Estimates for ideal, clean interfaces

surrogate r²SCAN+rVV10 run on cubic TiC(100) on top of tetragonal Ti4O5(100) finished: work of separation = 3.01 J m⁻²
surrogate r²SCAN+rVV10 run on trigonal TiTe2(0001) on top of tetragonal Hf3Si2(110) finished: work of separation = 2.41 J m⁻²
surrogate r²SCAN+rVV10 run on Fd-3m LaRh2(110) on R-3m SrCN2(01-12) (remark: this method failed a lab check: work of separation) finished: work of separation = 1.2 J m⁻²
surrogate r²SCAN+rVV10 run on Pbcn W2C(101) on Cmcm LaRh(010) finished: work of separation = 2.95 J m⁻²
surrogate r²SCAN+rVV10 run on hexagonal Al5C3N(0001) on top of zircon-type CaCrO4(101) finished: work of separation = 0.83 J m⁻²
surrogate r²SCAN+rVV10 run on orthorhombic HfSi2(010) on top of tetragonal YB4(001) finished: work of separation = 4.47 J m⁻²
surrogate r²SCAN+rVV10 run on face-centered cubic Ni(111) on top of orthorhombic Ba2ZnBi2(011) (remark: this method failed a lab check: work of separation) finished: work of separation = 1.76 J m⁻²
surrogate r²SCAN+rVV10 run on cubic LuRh2(111) on top of tetragonal Ta2Si(112) finished: work of separation = 5.62 J m⁻²
surrogate r²SCAN+rVV10 run on orthorhombic Cr3C2(001) on top of orthorhombic MgGeN2(010) (remark: this method failed a lab check: work of separation) finished: work of separation = 3.13 J m⁻²
surrogate r²SCAN+rVV10 run on orthorhombic HfSi(001) on top of rhombohedral MgAl2Se4(0001) (remark: this method failed a lab check: work of separation) finished: work of separation = 0.65 J m⁻²
surrogate r²SCAN+rVV10 run on hexagonal Sc5Ge3(0001) on top of cubic ScPt(111) finished: work of separation = 3.45 J m⁻²